Q: What does ML-r2SCAN+rVV10 with HSE06 band edges give for MAX-phase Ti₂AlN(0001) on top of rhombohedral CaUO₄(01-12) (remark: this method failed a lab check)?
A: The n-SBH is 0.6 eV.

Task: estimate the ML-HSE06 result for rhombohedral Ca₄GeSe₅ [R-3m].
Answer: predicted electronic band gap 2.5 eV

Task: estimate the ML-HSE06 result for monoclinic Cu₃Os₂VO₆ [C2/m].
Answer: predicted electronic band gap 0.9 eV

Task: estimate the ML-HSE06 with spin–orbit coupling result for the Ge/AlₓGa₁₋ₓAs (x = 0.1875) interface (substrate: Ge(110)) (remark: this method failed a lab check).
Answer: conduction band step from Ge to Al₀.₁₈₇₅Ga₀.₈₁₂₅As 0.1 eV

Task: estimate the ML model of a dielectric-dependent hybrid with spin–orbit coupling result for the SrHfO₃/K₀.₅Na₀.₅Ta₀.₂₅Nb₀.₇₅O₃ interface (substrate: AgNbO₃(001)) (remark: this method failed a lab check).
Answer: valence band step from K₀.₅Na₀.₅Ta₀.₂₅Nb₀.₇₅O₃ to SrHfO₃ -0.3 eV

Q: What does ML-r²SCAN give for a TcTi gate on amorphous HfO₂ (remark: a learned potential made the glass; this method failed a lab check)?
A: The eWF is 3.8 eV.

Q: What does ML-r2SCAN+rVV10 give for hexagonal Hf(0001)/chalcopyrite CuAlTe₂(110) (remark: this method failed a lab check)?
A: The work of separation per unit area is 2.1 J/m^2.

Q: What does ML-r2SCAN+rVV10 with HSE06 band edges give for the interface between Tl(0001) and MgWO₄(−111)?
A: The n-SBH is 0.4 eV.

Task: estimate the ML-r2SCAN, quasi-harmonic to first order result for monoclinic Li₃Ga₄Re₂H₁₈Ir [P2₁/m].
Answer: mean linear thermal expansion coefficient at 300 K from r2SCAN 26 ppm/K

Q: What does ML-HSE06 with spin–orbit coupling give for Al0.6875Ga0.3125As0.375P0.625/In0.4375Ga0.5625As on GaAs(001) (remark: this method failed a lab check)?
A: The valence band step from In₀.₄₃₇₅Ga₀.₅₆₂₅As to Al₀.₆₈₇₅Ga₀.₃₁₂₅As₀.₃₇₅P₀.₆₂₅ is -0.7 eV.

Task: estimate the ML-r2SCAN+rVV10 with HSE06 band edges result for the cubic Mg₂Ge(110)/orthorhombic CuSbS₂(001) heterointerface.
Answer: valence band step from CuSbS₂ to Mg₂Ge 1.0 eV

Q: What does ML-r²SCAN give for Mo2Co6B [Fm-3m]?
A: The predicted electronic band gap is 0.0 eV.

Task: estimate the ML-r²SCAN result for cubic Ti₇MnC₈ [Fm-3m].
Answer: predicted electronic band gap 0.0 eV

Q: What does an ML model of a dielectric-dependent hybrid with spin–orbit coupling give for β-Ga2O3/β-Al1.25Ga0.75O3 on β-Al1.25In0.25Ga0.5O3(010) (remark: this method failed a lab check)?
A: The valence band step from β-Al₁.₂₅Ga₀.₇₅O₃ to β-Ga₂O₃ is 0.1 eV.

Q: What does ML-r²SCAN give for triclinic Sm₂Ga₄Ni₁₂Ir₂O₁₉ [P-1]?
A: The CBM effective mass is 1.9 m₀.

Q: What does ML-r2SCAN+U give for orthorhombic Mg₂MnO₃ [Immm]?
A: The formation energy per atom is -2.7 eV/atom.

Q: What does ML-r2SCAN on a learned potential's paths give for Pt diffusion via vacancies in tetragonal ZnPt₃ [P4/mmm] (path: the easiest)?
A: The migration energy barrier is 1.5 eV.

Q: What does an ML model of a learned potential give for 55.9Al₂O₃·13.6Ta₂O₅·18.6SiO₂·11.9SrO glass?
A: The mass per unit volume is 4.0 g/cc.

Q: What does ML-r2SCAN+rVV10 give for the Mo(110)/single-layer WS₂ junction?
A: The work per unit area to rigidly separate the interface is 1.6 J/m^2.

Q: What does ML-r²SCAN give for (Sr,Ta)Ox-inserted amorphous SiO₂/HfO₂ (inserted cations: 50% Sr, 50% Ta) (remark: a learned potential made the glass; this method failed a lab check; the HfO2 is largely crystalline)?
A: The ΔVth is -0.64 V.

Q: What does ML-r²SCAN give for Sc3Ti on amorphous ZrO2 (remark: a learned potential made the glass)?
A: The unrelaxed Wad is 5.0 J/m^2.

Q: What does ML-HSE06 give for a vacant vanadium site in monoclinic NpVCd₂O₇ [C2/c] (remark: further charges may be stable)?
A: The (0/−1) level relative to the valence band maximum is 1.7 eV.

Q: What does ML-r²SCAN give for monoclinic In₂Si [P2₁/m]?
A: The ωp is 5.7 eV.

Task: estimate the ML-r²SCAN result for orthorhombic ScMnCo [Imma].
Answer: bulk modulus 104 GPa